# Values estimated by a neural network (not first-principles results)

When Sr$_{3}$Ga$_{4}$S$_{9}$ (P$\bar{1}$) is calculated with ML-DFT-r2SCAN (remark: without LO-TO splitting), the top optical phonon is 404 cm⁻¹.
We ran ML-DFT-r2SCAN on Ca$_{3}$GeN$_{3}$ (R$\bar{3}$) (remark: without LO-TO splitting) and found that its top optical phonon is 655 cm⁻¹.
We ran ML-r2SCAN+rVV10 on MgSe$_{2}$SnS$_{4}$ (I222) (remark: without LO-TO splitting) and found that its top optical phonon is 392 cm⁻¹.
When CsNbB2O6 (Pmn21) is calculated with ML-r2SCANh (remark: without LO-TO splitting), the top optical phonon is 1520 cm⁻¹.